{"compound": "ScAuO2", "space_group": "R-3m", "method": "ML-r²SCAN", "remark": "without LO-TO splitting", "highest phonon wavenumber at q = 0 (without LO–TO splitting) [cm⁻¹]": 659}